Estimated by a model fitted to DFT

{"formula": "cubic MgPd(110) on a trigonal Ti2O(10-10) substrate", "xc": "surrogate r²SCAN+rVV10", "ideal work of separation (W_sep) [J/m²]": 3.2}
{"formula": "hexagonal Cr2AlC(0001) on a cubic InP(111)A substrate", "xc": "surrogate r²SCAN+rVV10", "remark": "this method failed a lab check: work of separation", "ideal work of separation (W_sep) [J/m²]": 3.3}